# Values estimated by a neural network for real and hypothetical materials

crystal	symmetry	system	functional	result
Ba3 Po2 Se1	Imm2, orthorhombic	temperature: 300	ML-r²SCAN+rVV10	Tr(κ_L)/3 of the isotopically pure material at 300 K (BTE, r2SCAN functional) 2.38 W/mK
Bi1 Li1 Mo1 O6 Sr1	P2₁, monoclinic	at 300 K	ML-DFT (r2SCAN)	isotopically pure lattice thermal conductivity 1.32 W/mK
LiTlCd2Te4	I-42m	temperature: 300	ML-r²SCAN+rVV10	Tr(κ_L)/3 of the isotopically pure material at 300 K (BTE, r2SCAN functional) 2.35 W/mK
Ag15 Cs7 Sn1 Te13	Pmma, orthorhombic	-	ML-r²SCAN+rVV10	Tr(κ_L)/3 of the isotopically pure material at 300 K (BTE, r2SCAN functional) 0.268 W/mK
Ge5 Li6 O9 S12 W4	P1̄, triclinic	-	ML-r²SCAN+rVV10	Tr(κ_L)/3 of the isotopically pure material at 300 K (BTE, r2SCAN functional) 9.0 W/mK
Cd6 Cl4 F21 K11 Ni1	Cmme, orthorhombic	at 300 K	ML-r²SCAN+rVV10	isotopically pure lattice thermal conductivity 1.24 W/mK
Ba1 Cr1 F8 Sn2	P1̄, triclinic	at 300 K	ML-r²SCAN+U	isotopically pure lattice thermal conductivity 1.15 W/mK
Ba2 Hf7 O16	Pmma, orthorhombic	-	ML-DFT (r2SCAN)	Tr(κ_L)/3 of the isotopically pure material at 300 K (BTE, r2SCAN functional) 4.5 W/mK
Ge1 Hf2 K2 O6 Ra3	P2₁/c, monoclinic	-	ML-DFT (r2SCAN)	Tr(κ_L)/3 of the isotopically pure material at 300 K (BTE, r2SCAN functional) 1.24 W/mK
LiAlSi10GeN16	Pc	-	ML-DFT (r2SCAN)	Tr(κ_L)/3 of the isotopically pure material at 300 K (BTE, r2SCAN functional) 72 W/mK
B1 Cd1 Ge1 S6 Si1	Pc, monoclinic	at 300 K	ML-DFT (r2SCAN)	isotopically pure lattice thermal conductivity 1.60 W/mK
Al1 Ca3 Sb4 Sc1	P1, triclinic	at 300 K	ML-DFT (r2SCAN)	isotopically pure lattice thermal conductivity 1.63 W/mK